Surrogate-model predictions

Q: What does ML-predicted r²SCAN+rVV10 give for Nb5Ge3(101) on a Ti3Ge(101) substrate?
A: The work per unit area to separate the interface into two free surfaces is 4.2 J/m^2.

Q: What does ML-predicted r²SCAN+rVV10 give for Co2B(101) on a ZrGe(001) substrate?
A: The work per unit area to separate the interface into two free surfaces is 3.1 J/m^2.

Q: What does ML-predicted r²SCAN+rVV10 give for Pa-3 PdSb2(111) on Fm-3m Cu(111)?
A: The work per unit area to separate the interface into two free surfaces is 2.3 J/m^2.

Q: What does ML-predicted r²SCAN+rVV10 give for Cr3C2(100) on a Hf3Al3C5(0001) substrate?
A: The work per unit area to separate the interface into two free surfaces is 3.6 J/m^2.

Task: estimate the ML-predicted r²SCAN+rVV10 result for Pd(001)/YAlO3(001) (remark: this method failed a lab check: a work of adhesion's change between two substrates).
Answer: reversible work per unit area to separate the interface into two free surfaces 1.5 J/m^2

Q: What does ML-predicted r²SCAN+rVV10 give for bcc W(111) on a CaGa4O7(20-1) substrate (remark: this method failed a lab check: work of separation)?
A: The work per unit area to separate the interface into two free surfaces is 2.8 J/m^2.

Q: What does ML-predicted r²SCAN+rVV10 give for Fm-3m AgCl(100) on Pnma NaMgF3(010)?
A: The work per unit area to separate the interface into two free surfaces is 0.7 J/m^2.

Task: estimate the ML-predicted r²SCAN+rVV10 result for Au(001)/B-terminated ZrB2(0001) (remark: this method has passed no lab check, and failed one on pairs that react).
Answer: reversible work per unit area to separate the interface into two free surfaces 3.1 J/m^2

Task: estimate the ML-predicted r²SCAN+rVV10 result for P4132 Ta3Al2C(100) on Pm-3m ZrRu(100).
Answer: work per unit area to separate the interface into two free surfaces 5.6 J/m^2

Q: What does ML-predicted r²SCAN+rVV10 give for Ni2In3(0001) on a Li2Te(111) substrate (remark: this method failed a lab check: work of separation)?
A: The work per unit area to separate the interface into two free surfaces is 0.8 J/m^2.

Q: What does ML-predicted r²SCAN+rVV10 give for Ir(110) on a ScPd3(110) substrate?
A: The work per unit area to separate the interface into two free surfaces is 5.4 J/m^2.

Task: estimate the ML-predicted r²SCAN+rVV10 result for Fe2O3(01-12) on an AgGaTe2(110) substrate.
Answer: work per unit area to separate the interface into two free surfaces 0.4 J/m^2

Task: estimate the ML-predicted r²SCAN+rVV10 result for P63/mcm Ta5N6(0001) on P63/mmc Zr2InN(0001).
Answer: work per unit area to separate the interface into two free surfaces 2.6 J/m^2

Q: What does ML-predicted r²SCAN+rVV10 give for Mo2GaC(0001) on a BiAlO3(11-20) substrate (remark: this method failed a lab check: work of separation)?
A: The work per unit area to separate the interface into two free surfaces is 3.2 J/m^2.

Q: What does ML-predicted r²SCAN+rVV10 give for Fddd TiSi2(001) on Immm RbO(001) (remark: this method failed a lab check: work of separation)?
A: The work per unit area to separate the interface into two free surfaces is 0.4 J/m^2.

Q: What does ML-predicted r²SCAN+rVV10 give for LaCrO3(001) on a NaMgF3(001) substrate?
A: The work per unit area to separate the interface into two free surfaces is 2.1 J/m^2.